# ML estimates for known or invented materials

Task: estimate the ML-DFT (r2SCAN) result for TiMoCAs (space group P6$_3$mc, #186).
Answer: C11 348 GPa

Q: What does ML-DFT (r2SCAN) give for Ba2CaSn4Pt (space group P4/mmm)?
A: The C11 is 70 GPa.

Task: estimate the ML-r2SCAN+rVV10 result for Ba$_7$YSi$_4$ (space group I4/mmm, #139).
Answer: C11 47 GPa

Task: estimate the ML-DFT (r2SCAN) result for LaPt6Te2 (space group I4mm).
Answer: C11 169 GPa

Q: What does ML-DFT (r2SCAN) give for Co$_4$NiPt$_3$ (space group I4/mmm, #139)?
A: The C11 is 335 GPa.

Task: estimate the ML-DFT (r2SCAN) result for Ta$_4$InAlC$_2$ (space group P-4m2, #115).
Answer: C11 363 GPa

Q: What does ML-DFT (r2SCAN) give for Mn$_4$Pd$_3$Si (space group P4/mmm, #123)?
A: The C11 is 176 GPa.

Q: What does ML-DFT (r2SCAN) give for Ca$_2$SnIrO$_6$ (space group C2/m, #12)?
A: The C11 is 285 GPa.

Q: What does ML-DFT (r2SCAN) give for ScMgSr (space group P-62m, #189)?
A: The C11 is 43 GPa.

Task: estimate the ML-r2SCAN+rVV10 result for C$_2$TeO$_2$ (space group C2/m, #12).
Answer: C11 43 GPa

Task: estimate the ML-DFT (r2SCAN) result for Ti4TaIr (space group P-3m1).
Answer: C11 246 GPa

Q: What does ML-DFT (r2SCAN) give for Ba$_3$CuTa$_2$O$_9$ (space group P-3m1, #164)?
A: The C11 is 271 GPa.

Task: estimate the ML-r2SCAN+rVV10 result for Nb2Ga6IrSe3 (space group R3m).
Answer: C11 143 GPa

Task: estimate the ML-DFT (r2SCAN) result for Ca$_3$LaIn$_3$Ag (space group Fm-3m, #225).
Answer: C11 61 GPa

Q: What does ML-DFT (r2SCAN) give for SrMgGa$_2$Si (space group Imm2, #44)?
A: The C11 is 102 GPa.

Task: estimate the ML-r2SCAN+rVV10 result for ordered CaTe$_{0.5}$Se$_{0.5}$ (space group R-3m, #166).
Answer: C11 87 GPa